a-W0.61B0.33Ta0.06 was studied in ML-r2SCAN (remark: a learned potential made the glass), where its average bond length equals 2.65 Å.
melt-quenched amorphous Sc0.78Li0.22Ox was studied in ML-r²SCAN+rVV10 (remark: a learned potential made the glass), where its average bond length equals 2.08 Å.
amorphous Au38Ga62 at 2.437 g/cm³ was studied in ML-r²SCAN+rVV10 (remark: a learned potential made the glass), where its average bond length equals 2.40 Å.
Within ML-r2SCAN, amorphous Fe51B25Ni13Ta11 (remark: a learned potential made the glass) is found to have an average bond length of 2.47 Å.
Within ML-r²SCAN+rVV10, melt-quenched amorphous boron silicon oxynitride (B0.64Si0.36O0.401N0.853) (remark: a learned potential made the glass) is found to have an average bond length of 1.56 Å.
Within ML-r2SCAN, a-Co0.64Nb0.2Ti0.16 (remark: a learned potential made the glass) is found to have an average bond length of 2.66 Å.
a-Hf0.59W0.27B0.14 was studied in ML-r2SCAN (remark: a learned potential made the glass), where its average bond length equals 2.95 Å.
Within ML-r²SCAN+rVV10, melt-quenched amorphous Ti0.7Ga0.3O1.85 (remark: a learned potential made the glass) is found to have an average bond length of 1.93 Å.
melt-quenched amorphous Te0.5Sb0.33Se0.17 was studied in ML-r²SCAN+rVV10 (remark: a learned potential made the glass), where its average bond length equals 2.83 Å.
Within ML-r²SCAN+rVV10, melt-quenched amorphous Ge0.44Sb0.4Se0.16 (remark: a learned potential made the glass) is found to have an average bond length of 2.64 Å.
Within ML-r²SCAN+rVV10, amorphous As14Ge15Se71 (remark: a learned potential made the glass) is found to have an average bond length of 2.39 Å.
Within ML-r²SCAN+rVV10, melt-quenched amorphous Fe0.59Ge0.3Si0.11 (remark: a learned potential made the glass) is found to have an average bond length of 2.57 Å.
melt-quenched amorphous Al0.62La0.21Hf0.17O1.59 was studied in ML-r²SCAN+rVV10 (remark: a learned potential made the glass), where its average bond length equals 2.06 Å.
Within ML-r2SCAN, amorphous Fe91B5Hf4 (remark: a learned potential made the glass) is found to have an average bond length of 2.58 Å.
Within ML-r²SCAN+rVV10, melt-quenched amorphous Ca0.92Sb0.05Se0.03 (remark: a learned potential made the glass) is found to have an average bond length of 3.55 Å.
melt-quenched amorphous hafnium titanium zirconium oxynitride (Hf0.5Ti0.33Zr0.17O1.381N0.413) was studied in ML-r²SCAN+rVV10 (remark: a learned potential made the glass), where its average bond length equals 2.09 Å.
melt-quenched amorphous S0.6Sb0.35Si0.05 was studied in ML-r²SCAN+rVV10 (remark: a learned potential made the glass), where its average bond length equals 2.45 Å.
melt-quenched amorphous P0.61Hf0.39O2.3 was studied in ML-r²SCAN+rVV10 (remark: a learned potential made the glass), where its average bond length equals 1.82 Å.
amorphous In75Ti11Al7Hf7 oxide was studied in ML-r²SCAN+rVV10 (remark: a learned potential made the glass), where its average bond length equals 2.11 Å.
Within ML-r2SCAN, a-Ta0.59Y0.41 (remark: a learned potential made the glass) is found to have an average bond length of 3.23 Å.
Within ML-r²SCAN+rVV10, amorphous Ge45Sn5Si10Te40 (remark: a learned potential made the glass) is found to have an average bond length of 2.62 Å.
melt-quenched amorphous Bi0.48Ta0.44Ge0.08O1.98 was studied in ML-r²SCAN+rVV10 (remark: a learned potential made the glass), where its average bond length equals 2.13 Å.
melt-quenched amorphous Si0.43Bi0.42As0.15 was studied in ML-r²SCAN+rVV10 (remark: a learned potential made the glass), where its average bond length equals 2.66 Å.
Within ML-r²SCAN+rVV10, melt-quenched amorphous titanium germanium oxynitride (Ti0.56Ge0.44O1.581N0.279) (remark: a learned potential made the glass) is found to have an average bond length of 1.89 Å.